# Surrogate-model predictions for real and hypothetical materials (not first-principles results)

When the Hg0.625Zn0.375S0.8125Te0.1875–Ge heterointerface, coherently strained to (001)-oriented Si0.5Ge0.5 is calculated with ML-HSE06+SOC (remark: this method failed a lab check), the hole barrier from the first layer into the second is -0.86 eV. We ran ML-HSE06+SOC on the GaAs–In0.0625Al0.9375As0.625P0.375 heterointerface, coherently strained to (001)-oriented Si0.75Ge0.25 (remark: this method failed a lab check) and found that its hole barrier from the first layer into the second is 0.72 eV. When Si0.34375Ge0.65625/Si0.46875Ge0.53125 on Si0.5625Ge0.4375(001) is calculated with ML-HSE06+SOC (remark: this method failed a lab check), the hole barrier from the first layer into the second is 0.14 eV. We ran ML-HSE06+SOC on the InxGa1−xN (x = 0.0625)–In0.125Al0.375Ga0.5N heterointerface, coherently strained to (10−10)-oriented ZnO (remark: this method failed a lab check) and found that its hole barrier from the first layer into the second is 0.13 eV. When the In0.6875Al0.3125As0.25Sb0.75–In0.125Al0.875As0.4375Sb0.5625 heterointerface, coherently strained to (110)-oriented Ge is calculated with ML-HSE06+SOC (remark: this method failed a lab check), the hole barrier from the first layer into the second is 0.67 eV. We ran ML-HSE06+SOC on the AlAs1−xSbx (x = 0.8125)–Al0.9375Ga0.0625As0.25P0.75 heterointerface, coherently strained to (110)-oriented InP (remark: this method failed a lab check) and found that its hole barrier from the first layer into the second is 0.91 eV. When the In0.5625Al0.4375As0.875P0.125–InP heterointerface, coherently strained to (001)-oriented InP is calculated with ML-HSE06+SOC (remark: this method failed a lab check), the hole barrier from the first layer into the second is 0.18 eV. When the InxGa1−xAs (x = 0.375)–GaAs heterointerface, coherently strained to (001)-oriented InP is calculated with ML-HSE06+SOC (remark: this method failed a lab check), the hole barrier from the first layer into the second is -0.12 eV. When the ZnxMg1−xSe (x = 0.9375)–GaAs1−xSbx (x = 0.0625) heterointerface, coherently strained to (001)-oriented GaAs is calculated with ML-HSE06+SOC (remark: this method failed a lab check), the hole barrier from the first layer into the second is -1.07 eV. We ran ML-HSE06+SOC on AlP0.4375Sb0.5625/In0.875Ga0.125As0.4375P0.5625 on GaP(001) (remark: this method failed a lab check) and found that its hole barrier from the first layer into the second is 0.24 eV. When the MgxZn1−xO (x = 0.3125)–GaN heterointerface, coherently strained to (0001)-oriented ZnO is calculated with ML-HSE06+SOC (remark: this method failed a lab check), the hole barrier from the first layer into the second is -0.25 eV. When the InxAl1−xAs (x = 0.9375)–Si heterointerface, coherently strained to (001)-oriented InP is calculated with ML-HSE06+SOC (remark: this method failed a lab check), the hole barrier from the first layer into the second is 0.07 eV. We ran ML-HSE06+SOC on the In0.75Al0.25As0.5625P0.4375–Zn0.4375Cd0.1875Mg0.375Se0.5625Te0.4375 heterointerface, coherently strained to (001)-oriented InP (remark: this method failed a lab check) and found that its hole barrier from the first layer into the second is 0.26 eV. When the GaAs1−xSbx (x = 0.5)–GaAs1−xSbx (x = 0.125) heterointerface, coherently strained to (001)-oriented In0.25Ga0.75As is calculated with ML-HSE06+SOC (remark: this method failed a lab check), the hole barrier from the first layer into the second is 0.34 eV. We ran ML-HSE06+SOC on the InxGa1−xSb (x = 0.25)–In0.375Al0.625As0.5Sb0.5 heterointerface, coherently strained to (001)-oriented In0.125Al0.875As (remark: this method failed a lab check) and found that its hole barrier from the first layer into the second is 0.75 eV. When the InxGa1−xAs (x = 0.125)–InAs heterointerface, coherently strained to (001)-oriented AlSb is calculated with ML-HSE06+SOC (remark: this method failed a lab check), the hole barrier from the first layer into the second is 0.30 eV. When InAs/In0.4375Ga0.5625Sb on GaSb(001) is calculated with ML-HSE06+SOC (remark: this method failed a lab check), the hole barrier from the first layer into the second is -0.73 eV. We ran ML-HSE06+SOC on the HgxZn1−xTe (x = 0.4375)–CdTe heterointerface, coherently strained to (001)-oriented CdTe (remark: this method failed a lab check) and found that its hole barrier from the first layer into the second is 0.33 eV. We ran ML-HSE06+SOC on Zn0.5625Cd0.4375Se/ZnS0.375Se0.625 on GaAs(110) (remark: this method failed a lab check) and found that its hole barrier from the first layer into the second is 0.31 eV. When the HgxCd1−xTe (x = 0.625)–InSb heterointerface, coherently strained to (001)-oriented CdTe is calculated with ML-HSE06+SOC (remark: this method failed a lab check), the hole barrier from the first layer into the second is -0.29 eV. When the InAs1−xPx (x = 0.6875)–AlxGa1−xSb (x = 0.0625) heterointerface, coherently strained to (001)-oriented GaSb is calculated with ML-HSE06+SOC (remark: this method failed a lab check), the hole barrier from the first layer into the second is -0.69 eV. We ran ML-HSE06+SOC on In0.375Ga0.625As0.5Sb0.5/GaAs0.25Sb0.75 on InAs0.3125Sb0.6875(001) (remark: this method failed a lab check) and found that its hole barrier from the first layer into the second is -0.13 eV. We ran ML-HSE06+SOC on the AlAs1−xSbx (x = 0.8125)–Cd0.3125Mg0.6875S0.125Se0.875 heterointerface, coherently strained to (110)-oriented InP (remark: this method failed a lab check) and found that its hole barrier from the first layer into the second is 2.03 eV. We ran ML-HSE06+SOC on the InxAl1−xAs (x = 0.9375)–In0.25Al0.6875Ga0.0625As heterointerface, coherently strained to (110)-oriented InP (remark: this method failed a lab check) and found that its hole barrier from the first layer into the second is 0.42 eV.